ML estimates for possibly hypothetical materials (not simulated directly).

* ZrHf2LaB24 (#65): ML-DFT-r2SCAN elastic stiffness C11 559 GPa
* MoVHf (#156): ML-DFT-r2SCAN elastic stiffness C11 244 GPa
* TaCu2SiSn3Mo12 (P-3m1): ML-DFT-r2SCAN elastic stiffness C11 364 GPa
* Rh4HfSc2Y (#166): ML-DFT-r2SCAN elastic stiffness C11 191 GPa